| Formula | Symmetry | Theory | G [GPa] |
|---|---|---|---|
| zirconium titanium indium nitride ZrTi3In2N2 | P2_1/m | ML-DFT-PBEsol | 81 |